A fitted model's guesses for possibly hypothetical materials (not calculations).

Within ML-r2SCAN+rVV10, a TbSO₃Cl(111) slab in Pnma (remark: 4f levels left out) is found to have an ionization energy of 7.07 eV. an YBa₄SbO₈(010) slab in Cmmm was studied in ML-DFT-r2SCAN, where its ionization energy equals 3.63 eV. a WAg₂S₄(110) slab in I4̄2m was studied in ML-DFT-r2SCAN, where its ionization energy equals 5.84 eV. Within ML-r2SCAN+rVV10, a ZrAgRbSe₃(131) slab in Cmcm is found to have an ionization energy of 4.71 eV. Within ML-r2SCAN+rVV10, the (100) surface of MgCd2Se2S in Cmc21 is found to have an ionization energy of 6.48 eV. a Br₂TeSe(101̄4) slab in R3̄m was studied in ML-DFT-r2SCAN, where its ionization energy equals 6.14 eV. Within ML-DFT-r2SCAN, a Cs₆As₂TeSe₃S₄(011) slab in P2₁/m is found to have an ionization energy of 4.30 eV. Within ML-r2SCAN+rVV10, a KAsO₃(213̄1) slab in R3̄ is found to have an ionization energy of 5.76 eV. a MoCaNaO₄(112) slab in Pnma was studied in ML-DFT-r2SCAN, where its ionization energy equals 3.52 eV. a KTeSe₃(100) slab in P2₁/c was studied in ML-DFT-r2SCAN, where its ionization energy equals 4.73 eV. Within ML-DFT-r2SCAN, a Mo₂GdKO₈(010) slab in Pbcn is found to have an ionization energy of 5.92 eV. The (01-12) surface of AlSr2NbO6 in R-3 was studied in ML-DFT-r2SCAN, where its ionization energy equals 5.00 eV. Within ML-DFT-r2SCAN, a WMgN₂(010) slab in Pnnm is found to have an ionization energy of 2.98 eV. Within ML-r2SCAN+U, a Mo₃Fe₂O₁₂(101̄1) slab in R3̄ is found to have an ionization energy of 8.17 eV. Within ML-r2SCAN+U+rVV10, a Fe₄Mn₂Ca₄Ba₃O₁₇(012̄) slab in P1̄ is found to have an ionization energy of 4.87 eV. Within ML-DFT-r2SCAN, a CuKO₂(111) slab in P2₁/c is found to have an ionization energy of 4.24 eV. Within ML-DFT-r2SCAN, a WCaO₄(100) slab in I4₁/amd is found to have an ionization energy of 7.94 eV. Within ML-DFT-r2SCAN, a Mg₂NdSbO₆(21̄1̄6) slab in R3̄ (remark: 4f levels left out) is found to have an ionization energy of 5.50 eV. Within ML-DFT-r2SCAN, a GaAgH₄(101) slab in I4₁/a is found to have an ionization energy of 6.26 eV. a ZnMn₃O₄(101̄2) slab in P6₃/mmc was studied in ML-r2SCAN+rVV10, where its ionization energy equals 3.99 eV. Within ML-DFT-r2SCAN, a Cs₃As₂Br₉(0001) slab in P3̄m1 is found to have an ionization energy of 5.81 eV. a ZnGd₂O₄(100) slab in Cmce was studied in ML-r2SCAN+rVV10, where its ionization energy equals 5.71 eV. a Cu₅O₁₀V₂(001) slab in P1̄ was studied in ML-r2SCAN+U, where its ionization energy equals 6.89 eV. Within ML-DFT-r2SCAN, the (0001) surface of Ba2CeO4 in P-62m is found to have an ionization energy of 3.57 eV. a CaCdF₄(001) slab in P2₁/c was studied in ML-DFT-r2SCAN, where its ionization energy equals 8.06 eV. Within ML-r2SCAN+U+rVV10, a (VO)₂(SeO₄)₂·H₂O(001) slab in P1̄ is found to have an ionization energy of 7.31 eV. Within ML-r2SCAN+rVV10, an InLiP₂Se₆(111̄) slab in C2 is found to have an ionization energy of 5.88 eV. a Cr₂Na₂O₇(101̄1) slab in P3̄ was studied in ML-r2SCAN+rVV10, where its ionization energy equals 7.79 eV. a PbBa₂O₃(100) slab in P1̄ was studied in ML-DFT-r2SCAN, where its ionization energy equals 4.20 eV. The (120) surface of TiCd2O4 in Imma was studied in ML-r2SCAN+U, where its ionization energy equals 5.74 eV. Within ML-DFT-r2SCAN, a Ce₂S₂Te(103) slab in I4/mmm is found to have an ionization energy of 3.77 eV. Within ML-DFT-r2SCAN, a Mo₂Lu₄LaRbO₁₄(110) slab in Pna2₁ is found to have an ionization energy of 5.31 eV.